Estimated by a model fitted to DFT

{"compound": "4H-SiC", "system": "complex formed by a Na substitutional on Si and a Ga substitutional on Si", "method": "estimated DFT-HSE06", "binding energy of the complex (Ga_Si[-] + Na_Si[-] -> (Ga_Si-Na_Si)[2-], isolated defects minus complex) [eV]": -0.26}
{"compound": "Hf1 O2", "space_group": "Pca2₁, No. 29", "system": "complex formed by interstitial Na and an Al substitutional on Hf", "method": "ML-DFT-HSE06", "binding energy of the complex (neutral pair from neutral constituents, isolated defects minus complex) [eV]": 5.58}
{"compound": "diamond cubic Si", "system": "complex formed by interstitial Si and substitutional C", "method": "ML-predicted DFT-HSE06", "binding energy of the complex (C_Si[0] + Siᵢ[0] -> (C_Si-Siᵢ)[0], isolated defects minus complex) [eV]": 1.39}
{"compound": "rock-salt MgO", "system": "complex formed by a Na substitutional on Mg and a Hf substitutional on Mg", "method": "surrogate DFT-HSE06", "binding energy of the complex (neutral pair from neutral constituents, isolated defects minus complex) [eV]": 6.04}
{"compound": "wurtzite GaN", "space_group": "P6₃mc, No. 186", "system": "complex formed by interstitial Cl and interstitial Be", "method": "ML-estimated DFT-HSE06", "binding energy of the complex (Beᵢ[2+] + Clᵢ[+] -> (Beᵢ-Clᵢ)[3+], isolated defects minus complex) [eV]": -0.51}
{"compound": "monoclinic ZrO₂", "system": "complex formed by interstitial Fe and a Ca substitutional on Zr", "method": "ML-predicted DFT-HSE06", "remark": "shallow levels aren't counted", "E(+/0) - E_VBM [eV]": 2.17}
{"compound": "beta-Ga2O3", "space_group": "C2/m", "system": "vacancy of O next to interstitial Cr", "method": "ML-estimated DFT-HSE06", "remark": "shallow levels aren't counted", "E(+/0) - E_VBM [eV]": 3.67}
{"compound": "c-In₂O₃", "system": "complex formed by an O-site vacancy and a Mo substitutional on In", "method": "surrogate DFT-HSE06", "binding energy of the complex (neutral pair from neutral constituents, isolated defects minus complex) [eV]": 0.37}
{"compound": "hexagonal La2O3", "space_group": "P-3m1", "system": "Hf on La's site next to S on O's site", "method": "estimated DFT-HSE06", "binding energy of the complex (Hf_La[+] + S_O[0] -> (Hf_La-S_O)[+], isolated defects minus complex) [eV]": 0.63}
{"compound": "α-quartz SiO2", "space_group": "P3221", "system": "Ga on Si's site next to Na on Si's site", "method": "surrogate DFT-HSE06", "remark": "shallow levels aren't counted", "E(+/0) - E_VBM [eV]": 1.45}
{"compound": "Ga1 In1 O4 Zn1", "space_group": "P2/m, No. 10", "system": "complex formed by an O-site vacancy and a Re substitutional on Ga, ordered alloy", "method": "estimated DFT-HSE06", "binding energy of the complex (EF at midgap, isolated defects minus complex) [eV]": -1.3}
{"compound": "bulk 2H-WSe₂", "space_group": "P6₃/mmc, No. 194", "system": "Ruᵢ diffusion, 1+ charge state", "method": "ML-predicted DFT-r2SCAN", "migration barrier [eV]": 1.34}
{"compound": "beta-Si₃N₄", "system": "complex formed by interstitial K and interstitial Be", "method": "ML-DFT-HSE06", "remark": "shallow levels aren't counted", "E(+/-) - E_VBM [eV]": 4.47}
{"compound": "diamond-cubic C", "space_group": "Fd3̄m, No. 227", "system": "diffusion of the Sb_C-V_C complex, 1+ charge state", "method": "estimated DFT-r2SCAN", "migration barrier [eV]": 10.93}
{"compound": "zinc-blende InP", "space_group": "F4̄3m, No. 216", "system": "Alᵢ diffusion, 1+ charge state", "method": "ML-predicted DFT-r2SCAN", "migration barrier [eV]": 1.13}
{"compound": "sapphire (Al₂O₃)", "system": "complex formed by an O-site vacancy and a B substitutional on Al", "method": "ML-predicted DFT-HSE06", "binding energy of the complex (EF at the CBM, isolated defects minus complex) [eV]": 1.09}
{"compound": "BN", "space_group": "F-43m", "system": "Y migration by the interstitial mechanism, zinc-blende, charge +3", "method": "surrogate DFT-r2SCAN", "migration barrier [eV]": 2.6}
{"compound": "anatase (TiO₂)", "system": "complex formed by a Mg substitutional on Ti and a C substitutional on O", "method": "estimated DFT-HSE06", "binding energy of the complex (C_O[+] + Mg_Ti[2-] -> (C_O-Mg_Ti)[-], isolated defects minus complex) [eV]": 0.27}
{"compound": "wurtzite AlN", "system": "complex formed by a S substitutional on N and a P substitutional on N", "method": "ML-estimated DFT-HSE06", "binding energy of the complex (P_N[0] + S_N[0] -> (P_N-S_N)[0], isolated defects minus complex) [eV]": 0.03}